Crystal  Space group  Method  Splitting between the top valence band and the next same-spin band [eV]
cubic IrCaSb$_{2}$O$_{8}$  P2$_{1}$3  ML-r2SCAN+U  0.004